{"compound": "PbTiO3/SrSn0.5Ge0.5O3 on KTaO3(001)", "method": "an ML model of a dielectric-dependent hybrid + SOC", "remark": "this method failed a lab check", "valence band step from the second layer to the first layer [eV]": 1.5}
{"compound": "C8H10FeK2Ni2", "space_group": "C2/c", "method": "ML-r2SCAN+rVV10", "hole eff. mass [m_e]": 11}
{"compound": "GdYO2Br2", "space_group": "P4mm", "system": "(001) surface", "method": "ML-r2SCAN", "surface formation energy [J/m²]": 0.1}
{"compound": "Sc2RuOs", "space_group": "R-3m", "system": "(0001) surface", "method": "ML-r2SCAN", "WF [eV]": 3.4}
{"compound": "crystalline HfAlN2 in contact with a-Al2O3", "method": "ML-r2SCAN", "remark": "a learned potential made the glass", "work of separation with slabs frozen at the interface geometry [J/m²]": 2.6}
{"compound": "In0.8125Ga0.1875As–In0.3125Ga0.6875As heterointerface, strained to InAs (110)", "method": "ML-HSE06 + SOC", "remark": "this method failed a lab check", "valence band step from the second layer to the first layer [eV]": -0.2}
{"compound": "Sr2Zn2BrF7", "space_group": "P21/m", "method": "ML-r2SCAN", "remark": "without LO-TO splitting", "maximum zone-center phonon frequency (no LO-TO splitting) [cm^-1]": 498}
{"compound": "tetragonal Cu2ZnGeS4(001) with a monoclinic MoTe2(001) overlayer", "method": "ML-r2SCAN+rVV10", "remark": "this method failed a lab check", "work of separation W_sep [J/m²]": 0.5}
{"compound": "Cu1 In2 P1 S2", "space_group": "I-4m2", "system": "point defect Mg_In", "method": "ML-r2SCAN with HSE06 band edges", "remark": "further charges may be stable", "(0/−) acceptor level above the valence band [eV]": 0.0}
{"compound": "Al1 F6 In1 Mn1", "space_group": "P4/mmm", "method": "ML-r2SCAN+U and HSE06", "static dielectric constant ε_0": 16}
{"compound": "monolayer HfS2 on Cd(0001)", "method": "ML-r2SCAN+rVV10 with HSE06 band edges", "remark": "this method failed a lab check", "φ_Bn [eV]": 0.2}
{"compound": "sulvanite-type Cu3TaTe4", "system": "point defect V_Te, in the growth that favours it most", "method": "ML-r2SCAN with HSE06 band edges", "remark": "further charges may be stable", "formation energy (E_F = E_g/2) [eV]": 3.3}
{"compound": "Al1 Mn1 Pt6", "space_group": "P4/mmm", "method": "ML-r2SCAN", "formation energy per atom [eV per atom]": -0.6}
{"compound": "NiI2 (2L)", "method": "ML-r2SCAN+rVV10", "remark": "this method failed a lab check", "ideal work of separation [J/m²]": 0.23}
{"compound": "ML Bi2Se3 contacted by Bi(01-12)", "method": "ML-r2SCAN+rVV10", "unrelaxed interfacial cleavage energy [J/m²]": 0.4}
{"compound": "tetragonal TiAl3(001) with a cubic TmMg(110) overlayer", "method": "ML-r2SCAN+rVV10", "remark": "this method failed a lab check", "work of separation W_sep [J/m²]": 2.7}
{"compound": "Pu5Be12Ga3Co5Ir3", "space_group": "P4/mmm", "method": "ML-r2SCAN", "formation energy per atom [eV per atom]": -0.4}
{"compound": "Ag1 Al2 I1 Mg28", "space_group": "R32", "method": "ML-r2SCAN", "bulk modulus B [GPa]": 41}
{"compound": "B1 C3 Cl1 Cs1 F9", "space_group": "P2_13", "method": "ML-r2SCAN", "electron effective mass m* [m_e]": 7}
{"compound": "interface between a-Tb2O3 and GaN", "method": "ML-r2SCAN with hybrid band edges", "remark": "a learned potential made the glass; this method failed a lab check; 4f levels left out", "electron tunneling barrier [eV]": 1.2}
{"compound": "melt-quenched amorphous BiO0.18N0.88", "method": "ML-r2SCAN+rVV10", "remark": "a learned potential made the glass", "E [GPa]": 38}
{"compound": "monoclinic HfZrO4(001) [ferroelectric hafnia (100)]/cubic Ca3BiN(100)", "method": "ML-r2SCAN+rVV10 with HSE06 band edges", "valence band step from the substrate to the film [eV]": -4.8}
{"compound": "Er5Si3 on Si(111), with segregated Sn", "method": "ML-r2SCAN", "interfacial energy [J/m²]": 0.4}
{"compound": "tetragonal CuGaSe2(101) with a cubic BaZrO3(100) overlayer, fit 2", "method": "ML-r2SCAN+rVV10", "remark": "this method failed a lab check", "work of separation W_sep [J/m²]": 0.7}